Machine-learning estimates, not calculations

The Se_P-V_P associate in zinc blende GaP was studied in estimated HSE06, where its binding energy of the complex for (Se_P–V_P)⁺² from Se_P⁺¹ + V_P⁺¹ (positive means attraction) equals -0.11 eV.
Sr on Si's site next to Y on Si's site in β-Si3N4 (P63/m) was studied in ML-predicted HSE06 (remark: shallow levels aren't counted), where its (0/+1) level relative to the valence band maximum equals 0.55 eV.